Surrogate-model predictions

Task: estimate the surrogate HSE06 result for Sb on Al's site next to interstitial F in theta-Al2O3 (space group C2/m).
Answer: binding energy (positive if they attract) (Fermi level at the conduction band's bottom) -0.03 eV